# Estimates from a network trained on simulations for possibly hypothetical materials (not calculations)

Calculations on a (110)-oriented VCd2Ge4Rh2 surface (No. 140) with ML-r2SCAN+rVV10 yield a surface energy of 1.19 J/m2.